Q: What does ML-r2SCAN+U give for Gd4Hf3O12 (space group R3)?
A: The hole mass is 7 mₑ.

Q: What does ML-HSE06 with spin-orbit coupling where it matters, averaged at 300 K, over all directions give for hexagonal ordered Sc0.8In0.2N (space group P-6m2, No. 187) (carriers: holes)?
A: The avg. m_h* at the HSE06 level is 0.7 mₑ.

Q: What does ML-r2SCAN+rVV10 give for tetragonal K2SeCl4 (space group I4/mmm, No. 139)?
A: The hole mass is 11 mₑ.

Task: estimate the ML-r2SCAN+rVV10 result for orthorhombic Zn2InOF5 (space group Cmmm, No. 65).
Answer: hole mass 2.3 mₑ